# Estimates from a network trained on simulations for materials that may not exist

Task: estimate the ML-r²SCAN result for InNi3Y3 (Cmcm, No. 63).
Answer: L* (CIELAB colour) 78.9

Q: What does ML-r2SCAN+rVV10 give for Pt3Sn(111) on TaSi2(0001) (C40 structure) (remark: this method failed a lab check)?
A: The θc is 0 °.